These calculated values have been blurred a little, so none is exact

Compound & Space group & System & Method & Remark & Result \\
\hline
hexagonal BN & - & C on N's site next to Mg on B's site & approximate HSE06 & - & stabilization energy of the pair in C_N(0) + Mg_B(+1) → C_N–Mg_B(+1) 0.49 eV \\
GeO2 & P42/mnm & migration of interstitial Pt, rutile, charge +2 & approximate r2SCAN & - & kinetic barrier to long-range diffusion (along [0 0 1]) 1.41 eV \\
monoclinic Ga2O3 & - & Be_Ga-Ca_Ga complex & approximate HSE06 & the host may rearrange around Be_Ga–Ca_Ga(+1) & binding energy evaluated at the host's own trapped hole's level 1.49 eV \\
hexagonal GaN & - & Sc atom occupying a Ga site next to a Zn atom occupying a Ga site & approximate HSE06 & - & position of the 0/-1 level above the VBM 0.27 eV \\
3C-SiC & - & 1NN complex of B at a site normally held by C with a single Si vacancy & approximate HSE06 & B_C–v_Si(+1) can rearrange into a lower defect; v_Si can rearrange into a lower defect & energy released by the reaction B_C(+1) + v_Si(0) → B_C–v_Si(+1) 2.44 eV \\
bixbyite Sc2O3 & - & Zr-on-Sc substitution and the H interstitial on neighbouring sites & approximate HSE06 & - & +2/0 charge-state transition energy above the VBM 2.97 eV \\
α-quartz SiO2 & - & Zr on Si's site next to interstitial Li & approximate HSE06 & - & complex binding energy for total charge 0 1.38 eV \\
bixbyite Y2O3 & - & nearest-neighbour configuration of N substituting for O and Al on the Y sublattice & approximate HSE06 & - & pair binding energy (Al_Y(0) + N_O(+3) → Al_Y–N_O(+3)) 2.36 eV \\
diamond & - & Si_C-V_C complex & approximate HSE06 & - & binding energy, neutral complex from neutral partners 4.64 eV \\
HfZrO4 & Pc & complex of Al substituting for Hf and an Al atom occupying a Zr site, an ordered alloy & approximate HSE06 & - & fixed-charge binding energy (q = -2) -0.03 eV \\
InGaZnO4 & P2/m & interstitial F next to interstitial H, an ordered alloy & approximate HSE06 & F_i can rearrange into a lower defect & fixed-charge binding energy (q = 0) 0.61 eV \\
monoclinic ZrO2 & P21/c & complex of N in place of one O atom and Si at a Zr site & approximate HSE06 & N_O–Si_Zr(+4) has rearranged away from the named sites & fixed-charge binding energy (q = +4) 2.41 eV \\
wurtzite ZnO & - & complex of an Ag atom occupying a Zn site and Ga replacing a Zn atom & approximate HSE06 & - & complex binding energy with E_F at the valence band's top -0.29 eV \\
monoclinic HfO2 & P21/c & Ca_Hf-F_O pair & approximate HSE06 & the host may rearrange around Ca_Hf–F_O(+1) & ε(+1/-1) measured down from the conduction band edge 4.73 eV \\
zinc-blende InP & F-43m & Cd on the In site paired with S in place of one P atom & approximate HSE06 & - & pair binding energy for a Fermi level at mid-gap 0.66 eV \\
hafnon, HfSiO4 & - & Hf vacancy & approximate HSE06 & - & 0/-2 level, VBM-referenced 1.87 eV \\
silicon & - & nearest-neighbor pair of interstitial nitrogen and a Sb_Si substitution & approximate HSE06 & - & binding energy (positive if they attract) (Sb_Si(+1) + N_i(0) → Sb_Si–N_i(+1)) 0.68 eV \\
InGaAs2 & P-4m2 & migration of interstitial tin, ordered zinc-blende, charge +2 & approximate HSE06 & In r2SCAN a form with the displaced host atom further from the guest, or the host further rearranged, lies up to 0.1 eV below the lowest compact form & kinetic barrier to long-range diffusion (within the (0 0 1) plane) 1.06 eV \\
zinc-blende BAs & - & nearest-neighbor pair of a V_As vacancy and Be replacing a B atom & approximate HSE06 & Be_B–v_As(-1) can rearrange into a lower defect; Be_B–v_As can rearrange into a lower defect & transition level above valence band (0/-1) 0.97 eV \\
GaSb & F-43m & mobile interstitial Co with charge +1, zinc-blende, unpaired electrons: 2 & approximate r2SCAN & The search reached its limit of time before it had tried every likely hop, so a lower path is likelier than usual & kinetic barrier to long-range diffusion (in all three dimensions) 0.8 eV \\
α-Al2O3 & R-3c & C substituting for O and substitutional Mg on the Al site on neighbouring sites & approximate HSE06 & C_O–Mg_Al(-3) has rearranged away from the named sites & energy released by the reaction C_O(-2) + Mg_Al(-1) → C_O–Mg_Al(-3) -0.56 eV \\
diamond-cubic Ge & Fd-3m & Sn_Ge substitutional defect and interstitial H side by side & approximate HSE06 & - & complex binding energy for total charge -1 -0.13 eV \\
anatase TiO2 & - & aluminum replacing a titanium atom paired with niobium on the titanium site & approximate HSE06 & - & binding energy (positive if they attract) (Al_Ti(-1) + Nb_Ti(+1) → Al_Ti–Nb_Ti(0)) 0.14 eV \\
2H-WS2 & P63/mmc & Mo_W-V_S pair & approximate HSE06 & - & binding energy (positive if they attract) (between neutral defects) -0.14 eV \\
bixbyite In2O3 & Ia-3 & one C atom in place of a host O atom and C substituting for O on neighbouring sites & approximate HSE06 & a level of C_O–C_O may be missing & binding energy of the +4 complex 2.85 eV \\
hexagonal La2O3 & P-3m1 & Hf atom occupying a La site paired with Sr at a La site & approximate HSE06 & - & charge-conserving binding energy for Hf_La(-1) + Sr_La(-1) → Hf_La–Sr_La(-2) 0.37 eV \\
bulk 2H-WSe2 & - & complex of N on the Se site and substitutional N on the Se sublattice & approximate HSE06 & N_Se–N_Se(-1) has its parts in two layers; N_Se–N_Se(-2) has its parts in two layers & (-1/-2) level measured from the valence band maximum 0.85 eV \\
zinc-blende GaAs & F-43m & O_As-V_Ga pair & approximate HSE06 & the host may rearrange around O_As(-1); v_Ga can rearrange into a lower defect & binding energy at E_F = the conduction band's bottom 1.16 eV \\
rock-salt MgO & - & 1NN complex of the O monovacancy with interstitial H & approximate HSE06 & the atom fills the vacancy & neutral-state association energy 3.04 eV \\
Cu2O & Pn-3m & N on O's site next to N on O's site & approximate HSE06 & - & position of the -1/-2 level above the VBM 1.16 eV \\
ZrSiO4 & I41/amd & nearest-neighbor pair of a N_O substitution and substitutional Al on the Si sublattice & approximate HSE06 & - & pair binding energy (Al_Si(-1) + N_O(0) → Al_Si–N_O(-1)) -0.2 eV \\
β-Si3N4 & - & Hf on the Si sublattice directly beside the Ge_Si substitutional defect & approximate HSE06 & - & neutral-state association energy -0.05 eV \\